Lu3Si5 on O-terminated diamond(001) / ML-r²SCAN / γ_int: -3.8 J m⁻²
VSi2 contact on ZnTe(001) / ML-r²SCAN / γ_int: 1.7 J m⁻²
Re contact on ZnS(001) / ML-r²SCAN / γ_int: 1.7 J m⁻²
Ti3Rh5 contact on GaAs(100) / ML-r²SCAN / γ_int: 0.9 J m⁻²